# Estimates from a network trained on simulations for possibly hypothetical materials (not calculations)

CsIO4 (I41/a, No. 88)
functional: ML-r²SCAN
phonon contribution to the Helmholtz free energy (T = 1000 K): -350 meV/atom

La4Cu4O4Se3Ge (P4mm, No. 99)
functional: ML-r²SCAN
phonon contribution to the Helmholtz free energy (T = 1000 K): -401 meV/atom